Estimates for ideal, clean interfaces

Formula  Method  Remark  Work of separation [J/m²]
sodium (110) with a pentatantalum trisilicide (211) overlayer  ML-r2SCAN+rVV10  -  1.3
iron (110) on top of molybdenum monocarbide (10−10)  ML-r2SCAN+rVV10  this method has passed no lab check, and failed one on pairs that react  5.6
Cmcm YSi(001) on P4/mmm FePt(001)  ML-r2SCAN+rVV10  -  3.5
NiMnSb (100) with a rhenium (10-10) overlayer  ML-r2SCAN+rVV10  -  3.9
actinium oxide (01-11) with a platinum silicide (101) overlayer  ML-r2SCAN+rVV10  this method failed a lab check: work of separation  1.5
calcium hydride (001) with a t-ZrO2 (001) overlayer  ML-r2SCAN+rVV10  -  1.1
triiron aluminide (100) with a V3Sb (110) overlayer  ML-r2SCAN+rVV10  -  5.4
calcium tungstate (001) with a VIr3 (100) overlayer  ML-r2SCAN+rVV10  this method failed a lab check: work of separation  2.2
thallium chloride (100) with a rhodium (111) overlayer  ML-r2SCAN+rVV10  this method failed a lab check: work of separation  0.8
Pm-3m Sc3InN(110) on P42/mnm ZnF2(110)  ML-r2SCAN+rVV10  this method failed a lab check: work of separation  2.3
R-3c Zr3O(0001) on Fm-3m NaCl(110)  ML-r2SCAN+rVV10  this method failed a lab check: work of separation  0.7
tantalum nitride (11-20) (P-62m) with a dimolybdenum nitride (101) overlayer  ML-r2SCAN+rVV10  -  3.7
technetium (10-10) with a Mo3Te4 (10-11) overlayer  ML-r2SCAN+rVV10  -  2.1
PtCoO2 (01-12) with a copper (100) overlayer  ML-r2SCAN+rVV10  -  2.4
monoclinic bismuth vanadate (010) with a PaAs (100) overlayer  ML-r2SCAN+rVV10  this method failed a lab check: work of separation  2
titanium silicon carbide (0001) with a cesium (110) overlayer  ML-r2SCAN+rVV10  -  1.1